* orthorhombic Ca4SiO2 in Pnma: ML-r2SCAN bulk modulus 64 GPa